Learned estimates of DFT results for real and hypothetical materials (not simulated directly):

We ran ML-r²SCAN+rVV10 on GeRbSSe₂Tl in P1̄, triclinic (remark: without LO-TO splitting) and found that its highest zone-center phonon frequency is 375 cm⁻¹.
We ran ML-r2SCAN on AgS₂Y in P4mm, tetragonal (remark: without LO-TO splitting) and found that its highest zone-center phonon frequency is 299 cm⁻¹.
When MgHgTe2 in P3m1 is calculated with ML-r²SCAN+rVV10 (remark: without LO-TO splitting), the highest zone-center phonon frequency is 241 cm⁻¹.
When NaVCoPd5Se6 in R-3m is calculated with ML-r2SCAN (remark: without LO-TO splitting), the highest zone-center phonon frequency is 286 cm⁻¹.
We ran ML-r²SCAN+U on Y2Hf6ScCr3O18 in P1 (remark: without LO-TO splitting) and found that its highest zone-center phonon frequency is 713 cm⁻¹.
When Ge₃S₆Y₂ in R3̄m, rhombohedral is calculated with ML-r²SCAN+rVV10 (remark: without LO-TO splitting), the highest zone-center phonon frequency is 316 cm⁻¹.
We ran ML-HSE06 on Hf₇O₁₆Pd in P1, triclinic (remark: without LO-TO splitting) and found that its highest zone-center phonon frequency is 775 cm⁻¹.
When CuLaSb₂ in P4/nmm, tetragonal is calculated with ML-r²SCAN+rVV10 (remark: without LO-TO splitting), the highest zone-center phonon frequency is 175 cm⁻¹.
We ran ML-r²SCAN+rVV10 on Se₂TeZn₃ in I4̄m2, tetragonal (remark: without LO-TO splitting) and found that its highest zone-center phonon frequency is 222 cm⁻¹.
We ran ML-r2SCAN on Nd8FePtSe12O2 in Pmna (remark: without LO-TO splitting) and found that its highest zone-center phonon frequency is 398 cm⁻¹.
When O₁₁Ti₃V₂ in C2/c, monoclinic is calculated with ML-r²SCAN+U (remark: without LO-TO splitting), the highest zone-center phonon frequency is 973 cm⁻¹.
When Mn in P4₁32, cubic is calculated with ML-r2SCAN (remark: without LO-TO splitting), the highest zone-center phonon frequency is 310 cm⁻¹.
When Br2O5 in P21/c is calculated with ML-r²SCAN+rVV10 (remark: without LO-TO splitting), the highest zone-center phonon frequency is 968 cm⁻¹.
When CuF₈Mn₃ in C222, orthorhombic is calculated with ML-r²SCAN+U (remark: without LO-TO splitting), the highest zone-center phonon frequency is 482 cm⁻¹.
We ran ML-r2SCAN on Ac₂C₇N₁₀S₃ in C2/m, monoclinic (remark: without LO-TO splitting) and found that its highest zone-center phonon frequency is 2402 cm⁻¹.
We ran ML-r2SCAN on Fe₂O₆Pd₃Pr₂S₂ in P4/nmm, tetragonal (remark: without LO-TO splitting) and found that its highest zone-center phonon frequency is 692 cm⁻¹.
We ran ML-r²SCAN+rVV10 on SeTeY in C2/m, monoclinic (remark: without LO-TO splitting) and found that its highest zone-center phonon frequency is 189 cm⁻¹.
When Hf₇N₉SiZr₄ in P4mm, tetragonal is calculated with ML-r2SCAN (remark: without LO-TO splitting), the highest zone-center phonon frequency is 610 cm⁻¹.
When F₃InNa in C2/m, monoclinic is calculated with ML-r²SCAN+U (remark: without LO-TO splitting), the highest zone-center phonon frequency is 470 cm⁻¹.
We ran ML-r²SCAN+U on GeNbO₄ in P1̄, triclinic (remark: without LO-TO splitting) and found that its highest zone-center phonon frequency is 892 cm⁻¹.
When CaFeLaO₆Sb in P1, triclinic is calculated with ML-r²SCAN+U (remark: without LO-TO splitting), the highest zone-center phonon frequency is 679 cm⁻¹.
We ran ML-r2SCAN on Ca₂Mg₃N₉SrTa₃ in P1̄, triclinic (remark: without LO-TO splitting) and found that its highest zone-center phonon frequency is 894 cm⁻¹.
We ran ML-r²SCAN+rVV10 on Bi₂MgS₄ in C2/m, monoclinic (remark: without LO-TO splitting) and found that its highest zone-center phonon frequency is 328 cm⁻¹.
When InLa₃Po₆ in Cmc2₁, orthorhombic is calculated with ML-r2SCAN (remark: without LO-TO splitting), the highest zone-center phonon frequency is 153 cm⁻¹.
When CaCo₃O₁₂P₃ in C2, monoclinic is calculated with ML-r²SCAN+U (remark: without LO-TO splitting), the highest zone-center phonon frequency is 1137 cm⁻¹.
When Zn16CuIr7 in P6222 is calculated with ML-r2SCAN (remark: without LO-TO splitting), the highest zone-center phonon frequency is 256 cm⁻¹.
We ran ML-r2SCAN on ordered K₀.₅Li₁.₅Te in C2/m, monoclinic (remark: without LO-TO splitting) and found that its highest zone-center phonon frequency is 367 cm⁻¹.
When DyKO₈W₂ in P2/c, monoclinic is calculated with ML-r2SCAN (remark: without LO-TO splitting), the highest zone-center phonon frequency is 952 cm⁻¹.
When Rb₃Se₄Ta in Pnma, orthorhombic is calculated with ML-r²SCAN+rVV10 (remark: without LO-TO splitting), the highest zone-center phonon frequency is 298 cm⁻¹.
We ran ML-r2SCAN on AlF₆SnZn in P4₂nm, tetragonal (remark: without LO-TO splitting) and found that its highest zone-center phonon frequency is 590 cm⁻¹.
We ran ML-r2SCAN on Zr6Nb2ZnSb4 in Cmc21 (remark: without LO-TO splitting) and found that its highest zone-center phonon frequency is 271 cm⁻¹.
We ran ML-r2SCAN on C₃Ga₈N₄ in R3̄m, rhombohedral (remark: without LO-TO splitting) and found that its highest zone-center phonon frequency is 816 cm⁻¹.